ML estimates:

Calculations on the hexagonal PdTe (10-10)/trigonal Rb2PtC2 (11-20) interface with ML-r²SCAN+rVV10 with HSE06 band edges (remark: this method failed a lab check) yield an electron barrier height of 1.22 eV.
With ML-r²SCAN+rVV10 with HSE06 band edges, we obtain for the tetragonal TiAlN2 (001) [rock salt (100)]/NaErSe2 (0001) (R-3m) interface, coincidence cell 2 (remark: this method failed a lab check; 4f levels left out) an electron barrier height of 0.16 eV.
Calculations on the cubic TiC (100)/hexagonal GaN (0001)B interface, coincidence cell 4 with ML-r²SCAN+rVV10 with HSE06 band edges (remark: this method failed a lab check) yield an electron barrier height of 1.06 eV.
With ML-r²SCAN+rVV10 with HSE06 band edges, we obtain for the hexagonal AuSn (0001)/SiO2 (101) (I-42d) interface (remark: this method failed a lab check) an electron barrier height of 3.41 eV.
Calculations on the fcc Al (111)/trigonal SiO2 (10-10) interface with ML-r²SCAN+rVV10 with HSE06 band edges (remark: this method failed a lab check) yield an electron barrier height of 3.09 eV.
Calculations on the bcc Nb (100)/tetragonal Tb2O2Te (103) interface with ML-r²SCAN+rVV10 with HSE06 band edges (remark: this method failed a lab check; 4f levels left out) yield an electron barrier height of 0.25 eV.
Calculations on Pm-3n Cr3Si(100) on P42/mmc PtS(101) with ML-r²SCAN+rVV10 with HSE06 band edges (remark: this method failed a lab check) yield an electron barrier height of 0.83 eV.
Calculations on the orthorhombic ZrSi (010)/orthorhombic GaO2H (100) interface with ML-r²SCAN+rVV10 with HSE06 band edges (remark: this method failed a lab check) yield an electron barrier height of 0.88 eV.